Estimates, from a fitted model

# ML-estimated fundamental band gap [electron-volts]
RbSi3HO7 = 7.32
SrCoB5O10 = 3.41
Cd0.24Ga0.76Sb0.8Te0.2 = 0.74
Rb3PrAs2 = 0.97
BiSeIO3 = 2.54
Ge0.56TePb0.44 = 0.47
La0.8Y0.2F3 = 8.79
CdNa2S6Si2 = 3.26
Pb0.96Sn0.04Se = 0.16
Al5Ge(BiS3)4 = 1.69
CsPb0.65Sn0.35I3 = 1.38
HoCoBiS4 = 0.91
HgAl0.6Fe1.4O4 (I-4, tetragonal) = 1.98
SrI2.06H5SnBr0.94N2 = 2.74
TiSO = 1.18
InTlSe0.06S1.94 = 2.40